formula; symmetry; functional; estimated band gap E_g [eV]
Pd3CuAl; Cmcm; ML-DFT-r2SCAN; 0.0
PtZr4N3; P63/mmc; ML-DFT-r2SCAN; 0.0